Estimates for ideal, clean interfaces

Within ML-estimated r2SCAN+rVV10, the W(110) (Im-3m)/tetragonal MgSb2O6(100) interface (remark: this method failed a lab check: work of separation) is found to have a work of separation per unit area of 3.7 J/m2.

Within ML-estimated r2SCAN+rVV10, the tetragonal Cr5B3(001)/cubic VIr3(100) interface is found to have a work of separation per unit area of 7.2 J/m2.

the rhombohedral As(0001)/rhombohedral Sb(01-15) interface was studied in ML-estimated r2SCAN+rVV10, where its work of separation per unit area equals 0.3 J/m2.

the cubic DyH2(110)/4H SiC(10-10) interface was studied in ML-estimated r2SCAN+rVV10 (remark: this method failed a lab check: work of separation), where its work of separation per unit area equals 2.3 J/m2.

P4/nmm BaHfN2(001) on F-43m GaSb(110) was studied in ML-estimated r2SCAN+rVV10, where its work of separation per unit area equals 0.5 J/m2.

Within ML-estimated r2SCAN+rVV10, P63/mmc Tc(10-10) on R-3m KDyS2(10-14) (remark: this method failed a lab check: work of separation) is found to have a work of separation per unit area of 1.6 J/m2.

Cd(0001) on BaF2(111) (fluorite structure) was studied in ML-estimated r2SCAN+rVV10 (remark: this method failed a lab check: a work of adhesion's change between two substrates), where its interface separation energy equals 0.4 J/m2.

P42/nmc Nb4O5(101) on P6/mmm NdGa2(10-12) was studied in ML-estimated r2SCAN+rVV10, where its work of separation per unit area equals 2.5 J/m2.

Within ML-estimated r2SCAN+rVV10, the cubic CoSi2(110)/cubic TlCl(100) interface (remark: this method failed a lab check: work of separation) is found to have a work of separation per unit area of 0.6 J/m2.

the cubic Bi12SiO20(110)/rhombohedral BaTiO3(11-20) interface was studied in ML-estimated r2SCAN+rVV10, where its work of separation per unit area equals 0.9 J/m2.

Within ML-estimated r2SCAN+rVV10, the hexagonal YB2(11-20)/cubic ScSe(100) interface is found to have a work of separation per unit area of 2.1 J/m2.

Within ML-estimated r2SCAN+rVV10, I41md NbAs(001) on Pm-3m FeCo(110) is found to have a work of separation per unit area of 4.6 J/m2.

Within ML-estimated r2SCAN+rVV10, I4/m Ti5Te4(110) on P-3m1 Ho2O2Se(01-11) (remark: this method failed a lab check: work of separation) is found to have a work of separation per unit area of 1.2 J/m2.

the tetragonal InBi(001)/W(100) (Im-3m) interface was studied in ML-estimated r2SCAN+rVV10, where its work of separation per unit area equals 2.8 J/m2.

the cubic Rh(111)/cubic Nb3Te(111) interface was studied in ML-estimated r2SCAN+rVV10, where its work of separation per unit area equals 4.9 J/m2.

Within ML-estimated r2SCAN+rVV10, the cubic Ir3Ge7(100)/cubic ZrRh3(100) interface is found to have a work of separation per unit area of 4.1 J/m2.